Estimates, from a fitted model

Columns: ML-estimated refractive index; ML-estimated room-temperature thermal conductivity [W/(cm K)]; ML-estimated linear thermal expansivity [ppm/K]; ML-estimated formation energy [eV/atom]; ML-estimated fundamental band gap [electronvolts]
Li10Er2NCl13, 1.73 0.0096 34 -2.11 5.6
CeGe2O6, 2.03 0.066 5.2 -2.52 3.2
Ba(CO3)2, 1.60 0.0215 23 -1.91 6.1
BaLa4MgAs2O13, 1.95 0.0216 11 -3.11 4.8
Mg(NH3)2Br2, 1.67 0.0186 27 -0.80 5.6
NaYH2GeO5, 1.68 0.0232 12 -2.26 5.3
ZnSb0.9P0.1, 4.60 0.0242 13 -0.09 0.60
Pb0.552Cd0.2594Ba0.0137Sr0.175F2 (Fm-3m, No. 225), 1.67 0.0069 22 -2.71 5.6
GeTiO4, 2.31 0.0497 6.9 -2.60 3.5
Ba2CoO2Cl2, 1.91 0.0180 18 -2.53 3.1
Sr8Sb4H2O, 3.03 0.0127 17 -1.32 1.2
LuBi3Se6 (Pnnm), 4.25 0.0071 14 -0.71 0.50
K6MnCl8, 1.53 0.0138 33 -2.13 5.5
CrMoH2O5, 2.01 0.0313 12 -1.79 2.3
Rb3FeC6Tl6, 2.69 0.0243 20 0.41 1.4
CaNi0.99Fe0.01SiO4, 1.77 0.0399 10 -2.75 4.3
Ce2In2HgB2S10, 2.45 0.0105 11 -1.13 2.1
Rb5Li2EuF10, 1.39 0.0130 25 -3.26 4.8
Ca4I6O, 1.93 0.0079 29 -2.10 5.2
RbHfInO4, 1.89 0.0266 9 -2.72 4.2
Ce0.73Y0.27O1.885, 2.28 0.071 11 -3.83 3.2
Mn4Nb2S8.1Se0.9 (P-3c1), 3.10 0.0176 12 -1.04 1.6
SrMgGe2O6, 1.77 0.0383 9 -2.59 5.2
NH4ZnBr3, 1.72 0.0099 30 -0.74 4.9
MgZnPdO4 (Imma, No. 74), 2.32 0.067 8 -1.66 2.0
BaNiV2Ag2Se8, 3.24 0.00430 16 -0.74 0.43
potassium aluminium tungstate, 1.73 0.0272 12 -2.49 4.8
K3Li3Ga2F12, 1.38 0.0195 26 -3.13 9.0
H10PtCBr6N4, 1.91 0.0122 32 -0.33 2.0
Ni2(CCs2)F2, 2.10 0.0217 24 -1.34 1.8
Sr2PtO3, 2.25 0.0373 10 -2.33 1.5
HfNH, 2.74 0.094 8 -1.30 2.5